Rough figures, taken from calculations and perturbed at random.

The approximate r²SCAN data give the lowest obtained energy ΔE_min at 4.78 Å defect spacing and charge 0, measured from the closest-pair configuration for the Zr_In–N_O center in bixbyite In2O3 as 0.4 eV.
If you need the segregation energy relative to bulk germanium for the F interstitial at the interface between GaAs and the Ge(110) substrate (1.46 x 10^14 cm^-2), approximate r²SCAN gives -0.31 eV.
According to approximate r²SCAN, the E_seg per defect for a Σ11(113) grain boundary in Rh with Si in hole 1 equals about -0.47 eV.
We consider the HfO2–crystalline Zr3MoN4 interface, with 2 O/nm² at the interface (remark: a learned potential made the glass), for which the approximate r²SCAN unrelaxed work of separation is about 3.6 J m-2.
In the case of the H_i–Cl_O center in cuprite (Cu2O), the binding energy E_b (neutral pair from neutral constituents, > 0 is attractive) from approximate HSE06 is 1.89 eV.
With the approximate r²SCAN functional, the migration barrier for 3D diffusion for W migration by the interstitial mechanism in GaSb (F-43m, zinc-blende, charge 0) (remark: At the highest saddle the closed shell isn't the lowest electronic state; If the spin changes on the way, to 2 unpaired electrons, the barrier in r2SCAN in the smaller cell could be as low as 1.24 eV; In r2SCAN, in the smaller cell, this record's own spin lies at only 1.50 eV at the highest saddle of the path with 2 unpaired electrons; If the spin changes on the way, to 4 unpaired electrons, the barrier in HSE06 could be as low as 1.10 eV) works out to about 1.50 eV.
